However they are worded, all statements below give machine-learned estimates of the named method's results, not calculations or measurements. Some random noise has been added.

Estimated r²SCAN+rVV10 predicts the impurity-modified work of separation for TiN(110) covered first with 11.9 atoms of C per square nanometre and then with Ag(111) (remark: this method has passed no lab check, and failed one on pairs that react) to be 1.1 J/m².
The binding energy (positive if they attract) (between neutral defects) for the Au_C-Ca_C complex in diamond (C), according to estimated hybrid DFT (HSE06), is 2.84 eV.
The binding energy (positive if they attract) (between neutral defects) that estimated hybrid DFT (HSE06) assigns to a defect pair of substitutional sodium and substitutional hydrogen in Ge is 2.3 eV.
The binding energy (positive if they attract) (between neutral defects) for Nb on Si's site next to Y on Si's site in zinc-blende SiGe (F-43m, an ordered alloy), according to estimated hybrid DFT (HSE06), is about 1.2 eV.
Applied to the Ti interstitial at the SiGe(001) face beneath a layer of Ta5Si3 (remark: an idealized interface), estimated DFT (r2SCAN) gives the best-site segregation energy as about -3.6 eV.
